Estimated by a model fitted to DFT

{"formula": "P63/mmc Na3Sb (0001) on top of Pm-3m LaAlO3 (110)", "xc": "ML-estimated r2SCAN+rVV10", "work of separation [J/m²]": 0.51}
{"formula": "Fm-3m TbAs (100) on top of Cmcm Zr3AlN (001)", "xc": "ML-estimated r2SCAN+rVV10", "work of separation [J/m²]": 2.04}
{"formula": "P63/mmc Tl (0001) on top of P6/mmm ZrB2 (10-11)", "xc": "ML-estimated r2SCAN+rVV10", "work of separation [J/m²]": 1.62}
{"formula": "Pnnm CrB4 (001) on top of Pm-3m ScRh3 (111)", "xc": "ML-estimated r2SCAN+rVV10", "work of separation [J/m²]": 4.92}
{"formula": "Pm-3m K3OI (100) on top of Fm-3m KBr (100)", "xc": "ML-estimated r2SCAN+rVV10", "work of separation [J/m²]": 0.33}
{"formula": "Pm-3m TbZn(111) on P63/mmc Pm(0001)", "xc": "ML-estimated r2SCAN+rVV10", "work of separation [J/m²]": 2.28}
{"formula": "P6/mmm MgB2 (10-11) on top of F-43m ZnTe (110)", "xc": "ML-estimated r2SCAN+rVV10", "remark": "this method failed a lab check: work of separation", "work of separation [J/m²]": 0.83}
{"formula": "P4/mbm Hf3Ge2 (110) on top of P-421c Pd4Se (001)", "xc": "ML-estimated r2SCAN+rVV10", "work of separation [J/m²]": 5.08}
{"formula": "Fm-3m SrS(100) on Fm-3m BaSe(100)", "xc": "ML-estimated r2SCAN+rVV10", "work of separation [J/m²]": 0.36}
{"formula": "P63/mcm Hf5Si3(0001) on Pnnm RuP2(010)", "xc": "ML-estimated r2SCAN+rVV10", "remark": "this method failed a lab check: work of separation", "work of separation [J/m²]": 3.39}
{"formula": "Fm-3m ZrC (100) on top of Fm-3m TaC (100)", "xc": "ML-estimated r2SCAN+rVV10", "work of separation [J/m²]": 1.39}
{"formula": "Li(110) on MgTiO3(10−14) (ilmenite structure)", "xc": "ML-estimated r2SCAN+rVV10", "remark": "this method failed a lab check: a work of adhesion's change between two substrates", "work of separation [J/m²]": 1.29}
{"formula": "Fm-3m Co2FeAl (111) on top of P63/mmc Ta2GaC (0001)", "xc": "ML-estimated r2SCAN+rVV10", "work of separation [J/m²]": 4.83}
{"formula": "P6/mmm BaAg5 (10-10) on top of Cmcm ScSi (001)", "xc": "ML-estimated r2SCAN+rVV10", "work of separation [J/m²]": 1.79}
{"formula": "Fm-3m Ir (111) on top of R-3m NaN3 (01-12)", "xc": "ML-estimated r2SCAN+rVV10", "remark": "this method failed a lab check: work of separation", "work of separation [J/m²]": 0.71}
{"formula": "Pna21 MgSiN2(010) on Pca21 ZrO2(110)", "xc": "ML-estimated r2SCAN+rVV10", "work of separation [J/m²]": 2.38}